Surrogate-model predictions

| Formula | Space group | System | Method | Remark | Ε(-1/-2) − E_V [eV] |
|---|---|---|---|---|---|
| monoclinic HfO2 | P21/c | nearest-neighbour pair of one Cd atom in place of a host Hf atom and one Zr atom in place of a host Hf atom | ML-estimated HSE06 | shallow levels aren't counted | 1.14 |